Estimated by a model fitted to DFT

crystal	space group	case	method	binding energy Eb (energy released on pairing) for La_Ga⁰ + N_O⁻ → (La_Ga-N_O)⁻ [eV]
β-Ga2O3	C2/m, monoclinic	La_Ga-N_O complex	ML-estimated HSE06	-0.33